Estimates, from a fitted model

# ML-estimated bandgap [eV]; ML-estimated total thermal conductivity [W/m·K]
Pb₀.₄₄Sn₀.₅₆Se is 0.21, 1.0
Si7H9 is 3.51, 8
PbAlO2Br is 3.95, 1.5
SbAsTeS₂ is 1.05, 0.78
KHoS₆F₂ is 2.46, 1.2
Ga₀.₆In₀.₄P₃ is 1.12, 3.2
In0.74Ga0.26Sb0.7As0.3 is 0.27, 4.0
CeTlTeF2 is 1.94, 1.2
Pmc2₁ NaSi₃P₃ is 2.27, 5.6
AgAlZr₂S₆ is 1.92, 1.1
RePbS₄Cl is 1.41, 1.2
Al5Sn(PbS3)4 is 2.31, 0.76
As₄H₂SO₁₀ is 4.35, 1.7
VTlS₂ is 0.72, 1.3
Cs₀.₅₂Rb₀.₄₈SnI₃ is 1.42, 0.30
Al0.918B0.102In1.96Ga1.02P4 is 2.13, 6.8
Pr₂.₅₅Nd₀.₄₅Si₂S₈Br is 2.98, 0.8
InLu(PS₃)₂ is 2.12, 1.3
Rb₀.₅Cs₀.₅Cl is 8.11, 0.9
I4̄ In₀.₁Cd₀.₉HgS₄C₄N₄ is 3.23, 1.5
CsBiTe₂S₆ is 1.60, 0.58
Pm-3m Li0.6Rb2.4ClO is 3.33, 0.8
R3̄m Ni₀.₁₈In₂Co₂.₈₂S₂ is 0.35, 2.3
Li0.19Na0.81AsSe2 is 1.71, 0.77
Ag₄OF₂ is 2.02, 1.0
YTlSnS₄ is 1.93, 0.9
Zr₀.₀₈Hf₀.₉₂O₂ is 5.56, 5.4
Sb2AuSe4F is 1.24, 0.62
Fe₂CdSe₄ is 0.58, 2.8
HfO(SO₄) (hafnium oxide sulfate) is 6.11, 5.5
Ti₀.₈₆Zr₀.₁₄O₂ is 3.21, 3.3
Pm3̄m CsSnCl₂.₇₇Br₀.₂₃ is 2.62, 0.71